Predictions of a model fitted to DFT for known or invented materials (not calculations).

We ran ML-r²SCAN on a dilute Ti solute in Sn (I4/mmm) and found that its enthalpy of solution from the pure element is 0.60 eV.
When CsRbSiO3 (C2/m) is calculated with ML-r²SCAN, the optical dielectric constant is 2.58.
We ran ML-r²SCAN on the neutral silver vacancy (Vac_Ag) in Ag3VSe4 (No. 31) (under silver-rich conditions) and found that its formation energy E_f is 0.57 eV.
When interstitial F in SrCa2O3 (P-3m1) is calculated with an ML model of the study of a defect (r²SCAN, against HSE06's band edges) (remark: further charges may be stable), the mid-gap defect formation energy in the most favourable chemical-potential limit is 2.14 eV.
When nitrogen incorporated on the oxygen sublattice (NO) in calcium magnesium metasilicate (No. 15) is calculated with ML-DD-RSH-CAM (remark: further charges may be stable), the ε(0/−) − Ev is 4.26 eV.
When a-Si–Ti–Mg–O (21 at.% Si, 10.3 at.% Ti, 3.1 at.% Mg and 65.6 at.% O) is calculated with ML-r²SCAN+rVV10 (remark: a learned potential made the glass), the formation energy E_f is -3.05 eV per atom.
We ran ML-r²SCAN+rVV10 on a-ScSiTe (atomic ratio Sc:Si:Te = 24:45:31) (remark: a learned potential made the glass) and found that its E-modulus is 51.2 GPa.
When TaSbO5 (No. 127) is calculated with ML-r²SCAN, the shear modulus G is 103 GPa.
When Ca5Si3 on InGaAs2(110) is calculated with ML-r²SCAN, the interfacial energy is -0.71 J/m2.
We ran ML-r²SCAN on the neutral silicon vacancy (VSi) in LiLaSi (No. 129) (under silicon-rich conditions) and found that its formation energy E_f is 2.23 eV.
We ran ML-r²SCAN with HSE06 band edges on carbon incorporated on the arsenic sublattice (CAs) in CdGa4As4S (No. 160) (at the chemical potential limit most favorable to the defect) (remark: further charges may be stable) and found that its defect formation enthalpy with the Fermi energy at midgap is 1.45 eV.
We ran ML-HSE on Tl3InP2Te2Se4 (No. 12) and found that its predicted E_gap is 1.08 eV.